Formula, Space group, System, Theory, Remark, Result
bcc niobium, -, dilute Ir solute, ML-r2SCAN meta-GGA, -, heat of solution with respect to the pure elemental solute -1.84 eV
amorphous Mg0.5Si0.34Hf0.16O0.6N0.6, -, -, ML-r2SCAN meta-GGA, a learned potential made the glass, static dielectric constant 12.0
Ba3InSb3, "Cmce, no. 64", "lithium on the barium site, at the chemical potential limit most favorable to the defect", ML-r2SCAN+rVV10 with HSE06 band edges, further charges may be stable, formation energy with the Fermi level at midgap 0.99 eV
Al, Im-3m, dilute Y solute, ML-r2SCAN meta-GGA, -, heat of solution with respect to the pure elemental solute -0.67 eV